# Output of a DFT surrogate

| formula | space group | theory | estimated band gap [eV] |
|---|---|---|---|
| SrGaAlO4 | Imma | ML-HSE06 | 4.4 |